Surrogate-model predictions

D019 Ti3Al (20-21) grown on hexagonal NbN (10-10) / ML-estimated r2SCAN+rVV10 / W_sep 4.13 J m⁻²
Ti (0001)–Y-terminated aluminium diboride-structured YB2 (11−21) interface / ML-estimated r2SCAN+rVV10 (remark: this method has passed no lab check, and failed one on pairs that react) / W_sep 2.62 J m⁻²